Machine-learning estimates, not calculations

| compound | symmetry | case | theory | remark | result |
|---|---|---|---|---|---|
| monoclinic HfO2 | P21/c | N on O's site next to Sn on Hf's site | surrogate HSE06 hybrid DFT | shallow levels aren't counted | transition level ε(4+/5+) measured from the VBM 0.57 eV |
| germanium(IV) oxide (GeO2) | P3121, trigonal | interstitial P diffusion, α-quartz, charge state +3 | ML-r2SCAN meta-GGA | - | migration barrier 1.63 eV |
| C | Fd-3m | interstitial Cr next to interstitial Na | ML-estimated HSE06 hybrid DFT | - | association energy ((Cr_i-Na_i)^0 formed from Cr_i^1- + Na_i^1+, positive if bound) 2.46 eV |
| tetragonal tin(II) oxide | - | (Cr_i–C_O) defect complex | surrogate HSE06 hybrid DFT | shallow levels aren't counted | transition level ε(2+/3+) measured from the VBM 0.15 eV |
| diamond cubic Si | Fd-3m | interstitial F next to interstitial H | estimated HSE06 hybrid DFT | - | association energy (neutral defects, positive if bound) 2.07 eV |
| sapphire (aluminum(III) oxide) | - | (Ni_Al–F_O) defect complex | ML-estimated HSE06 hybrid DFT | - | association energy ((F_O-Ni_Al)^1+ formed from F_O^1+ + Ni_Al^0, positive if bound) 0.27 eV |
| titanium(IV) oxide (TiO2) | I41/amd, tetragonal | interstitial Ta diffusion, anatase, charge state +5 | surrogate r2SCAN meta-GGA | - | migration barrier 2.33 eV |
| fluorite calcium difluoride | - | (S_F–Be_Ca) defect complex | surrogate HSE06 hybrid DFT | shallow levels aren't counted | transition level ε(3-/1-) measured from the VBM 9.35 eV |
| germanium (Ge) | - | pair made of a vanadium interstitial and a Ga substitutional | ML-HSE06 hybrid DFT | - | association energy ((Ga_Ge-vanadium_i)^0 formed from Ga_Ge^1- + vanadium_i^1+, positive if bound) 0.52 eV |
| β-trisilicon tetranitride | P63/m, hexagonal | (I_N–As_Si) defect complex | estimated HSE06 hybrid DFT | shallow levels aren't counted | transition level ε(3-/1-) measured from the VBM 5.09 eV |
| 4H-SiC | P63mc | As on Si's site next to interstitial Na | ML-estimated HSE06 hybrid DFT | - | association energy (p-type limit, EF = Ev, positive if bound) -0.45 eV |
| aluminium nitride (AlN) | - | (Mn_Al–B_Al) defect complex | surrogate HSE06 hybrid DFT | shallow levels aren't counted | transition level ε(1-/0) measured from the VBM 2.35 eV |
| cubic Y2O3 | Ia-3 | As on O's site next to K on Y's site | ML-HSE06 hybrid DFT | - | association energy ((As_O-K_Y)^3- formed from As_O^1- + K_Y^2-, positive if bound) -0.42 eV |
| 2H-tungsten(IV) sulfide | P63/mmc, hexagonal | (N_S–Be_W) defect complex | surrogate HSE06 hybrid DFT | shallow levels aren't counted | transition level ε(3-/2-) measured from the VBM 1.21 eV |
| molybdenite (moly disulfide) | P63/mmc, hexagonal | (Mn_i–O_S) defect complex | ML-predicted HSE06 hybrid DFT | - | association energy ((O_S-Mn_i)^1+ formed from O_S^0 + Mn_i^1+, positive if bound) 0.16 eV |
| monoclinic zirconium(IV) oxide | - | (Fe_i–B_Zr) defect complex | ML-HSE06 hybrid DFT | shallow levels aren't counted | transition level ε(3-/2-) measured from the VBM 5.02 eV |
| h-boron nitride | - | (Cu_i–Cu_i) defect complex | estimated HSE06 hybrid DFT | - | association energy ((Cu_i-Cu_i)^0 formed from Cu_i^0 + Cu_i^0, positive if bound) 2.18 eV |
| bixbyite diindium trioxide | - | (F_i–Cl_O) defect complex | surrogate HSE06 hybrid DFT | - | association energy ((Cl_O-F_i)^0 formed from Cl_O^1+ + F_i^1-, positive if bound) 0.69 eV |
| magnesium monoxide (MgO) | - | (Na_Mg–Ag_Mg) defect complex | ML-estimated HSE06 hybrid DFT | - | association energy (p-type limit, EF = Ev, positive if bound) 0.39 eV |
| α-quartz SiO2 | P3221 | Sn on Si's site next to Sr on Si's site | estimated HSE06 hybrid DFT | - | association energy (EF = Ev + Eg/2, positive if bound) 0.04 eV |
| zinc monoxide (ZnO) | - | (Ni_i–Ag_Zn) defect complex | estimated HSE06 hybrid DFT | shallow levels aren't counted | transition level ε(0/1+) measured from the VBM 1.41 eV |
| hafnon (hafnium(IV) silicate) | - | (Sr_Hf–N_O) defect complex | surrogate HSE06 hybrid DFT | - | association energy ((N_O-Sr_Hf)^2+ formed from N_O^2+ + Sr_Hf^0, positive if bound) 3.27 eV |
| gallium mononitride (GaN) | - | (O_i–V_N) defect complex | ML-HSE06 hybrid DFT | - | association energy ((V_N-O_i)^1+ formed from V_N^1+ + O_i^0, positive if bound) 1.78 eV |
| A-lanthanum sesquioxide | - | (Hf_La–Be_La) defect complex | ML-predicted HSE06 hybrid DFT | - | association energy ((Be_La-Hf_La)^2+ formed from Be_La^1+ + Hf_La^1+, positive if bound) 0.43 eV |
| ZnTe | F-43m | Pd migration by the interstitial mechanism, zinc-blende, charge +1 | ML-predicted r2SCAN meta-GGA | - | migration barrier 0.32 eV |
| CuAu-I ordered InGaAs2 | P-4m2 | Cu on Ga's site next to Ni on In's site, an ordered alloy | ML-predicted HSE06 hybrid DFT | shallow levels aren't counted | transition level ε(1-/0) measured down from the CBM 0.54 eV |
| wurtzite beryllium monoxide | P63mc, hexagonal | (W_Be–Ge_Be) defect complex | estimated HSE06 hybrid DFT | shallow levels aren't counted | transition level ε(3+/4+) measured from the VBM 3.61 eV |
| gallium monophosphide (GaP) | - | (Si_Ga–Nb_Ga) defect complex | surrogate HSE06 hybrid DFT | shallow levels aren't counted | transition level ε(1+/2+) measured from the VBM 0.73 eV |
| zinc monoselenide (ZnSe) | - | interstitial Hf diffusion, charge state 0 | surrogate r2SCAN meta-GGA | - | migration barrier 1.36 eV |
| titanium(IV) carbide (TiC) | Fm-3m, cubic | vacancy-assisted diffusion of substitutional Zr on Ti sites, rock-salt | surrogate r2SCAN meta-GGA | - | migration barrier 5.11 eV |